Output of a DFT surrogate (not calculations):

ML-DFT (r2SCAN) run on crystalline Ti3Zn electrode on a-Al2O3 (remark: a learned potential made the glass) finished: unrelaxed interfacial separation energy per unit area = 3.7 J m⁻²
ML-DFT (r2SCAN) run on crystalline Mo3ScC4 electrode on a-HfO2, interfacial oxygen 2 nm⁻² (remark: a learned potential made the glass) finished: unrelaxed interfacial separation energy per unit area = 3.3 J m⁻²